Compound, Symmetry, Functional, Remark, Result
"crystalline Nb₃TiN₄ on top of a-Al₂O₃, interfacial oxygen 4.5 nm⁻²", -, ML-r²SCAN, a learned potential made the glass, unrelaxed Wad 3.64 J/m^2
Sn₄U₄O₁₁, P4/mmm, ML-r²SCAN, -, shear modulus of elasticity 36.0 GPa
Ba₅Li₂O₈, I4/mmm, ML-r²SCAN, -, ε(0) 21.9
Hf₃Fe₃Te₄Se₃, C2/m, ML-r²SCAN, -, plasma frequency 1.05 eV